Estimates, from a fitted model

For each compound: ML-estimated formation energy [eV atom⁻¹]; ML-estimated thermal conductivity [W/mK]; ML-estimated highest optical phonon frequency [cm⁻¹]; ML-estimated melting point [kelvins]; ML-estimated Debye temperature Θ_D [K]
Y2Fe4Ge4O15 | -2.2, 2.58, 833, 1592, 470
NaH2F3 | -2.2, 3.02, 1949, 375, 320
Be2In2S6Zn | -0.9, 2.74, 610, 1380, 320
SbGeF | -1.0, 6.1, 353, 674, 220
YS3 | -1.6, 4.08, 502, 1411, 300
Ta2Zn7O12 | -2.3, 3.77, 775, 1797, 410
AlBa3Rb3B3F21 | -3.6, 1.25, 967, 861, 260
Bi6Sn4Tl4S19 | -0.43, 0.70, 321, 937, 190
F2Gd | -3.8, 3.36, 351, 1576, 300
Ce2K2O5 | -3.1, 3.95, 536, 1816, 380
DySe3 | -1.3, 10.7, 236, 1375, 200
Sc0.5Mn0.5B9N | -0.44, 19.6, 1209, 2193, 1100
O5SeW | -1.6, 2.13, 1025, 900, 280
DyNaF4 | -4.0, 4.23, 422, 1196, 370
Cd3TlSb2Br3 (Pbcm, No. 57) | -0.57, 0.61, 186, 735, 140
Mg6P5I6Cl3 | -1.1, 1.32, 468, 874, 200
CdC2 | 0.65, 13.7, 1696, 1077, 300
EuRb2CsTeCl9 | -1.9, 0.53, 316, 764, 140
Bi3Sc2Cs3F18 | -3.1, 0.67, 539, 977, 220
Sn4Ni17 | -0.17, 35.1, 267, 1436, 350
Ir6Ni2Dy6S23 | -1.2, 2.77, 380, 1630, 290
CsBrF4 | -1.7, 0.57, 547, 438, 140
RhSi2 | -0.50, 42.1, 346, 1582, 390
NaH2IO | -1.2, 1.17, 2418, 579, 190
Rh3Gd | -0.51, 21.5, 230, 1838, 260
caesium ozonide (CsO3) | -0.68, 0.85, 1188, 573, 150
Mn2SiTe2Se2 | -0.55, 1.34, 446, 1128, 180
NiIn2 | -0.20, 101, 191, 1048, 270
FAs2 | -0.8, 2.86, 388, 565, 200
scandium(III) iodide (ScI3) | -1.4, 1.24, 248, 1009, 130
LiAuBr4 | -0.71, 0.69, 350, 484, 130
Nb3N5 | -1.0, 12.0, 806, 2077, 610